Predictions of a model fitted to DFT for materials that may not exist

Calculations on SrIrZn (Imma) with ML-r2SCAN yield a R at the reflectance dip of 43.5 %. Calculations on Ru4Zn3Ga (R3) with ML-r2SCAN yield a R at the reflectance dip of 54.8 %. With ML-r2SCAN, we obtain for TaNi4Pb (Fd-3m) a R at the reflectance dip of 53.3 %. With ML-r2SCAN, we obtain for ScMg4Ga2 (P3m1) a R at the reflectance dip of 57.8 %. Calculations on Sc4Ag5Ga (P4/mmm) with ML-r2SCAN yield a R at the reflectance dip of 39.5 %. Calculations on Sc2SnC (R-3m) with ML-r2SCAN yield a R at the reflectance dip of 42.1 %. With ML-r2SCAN, we obtain for Y2Tc3Ga (P63/mmc) a R at the reflectance dip of 55.9 %. Calculations on Sc9Ga4Ag24Sn3 (P4/mmm) with ML-r2SCAN yield a R at the reflectance dip of 45.9 %. With ML-r2SCAN, we obtain for La2Mn4Al2InSi (P4/nmm) a R at the reflectance dip of 44.9 %. With ML-r2SCAN, we obtain for MgHfRh4 (F-43m) a R at the reflectance dip of 59.5 %. Calculations on CaZn12 (I4/mmm) with ML-r2SCAN yield a R at the reflectance dip of 70.9 %. With ML-r2SCAN, we obtain for TiRhIrGa (I-4m2) a R at the reflectance dip of 49.1 %. With ML-r2SCAN, we obtain for Ca2Au4In3Ir (P-4m2) a R at the reflectance dip of 53.2 %. With ML-r2SCAN, we obtain for Hf2AlIn6BC (P63/mmc) a R at the reflectance dip of 62.0 %. Calculations on YAlB4 (P6/mmm) with ML-r2SCAN yield a R at the reflectance dip of 35.2 %. With ML-r2SCAN, we obtain for La3Ce6YZr2Ru12 (P4/mmm) a R at the reflectance dip of 49.7 %.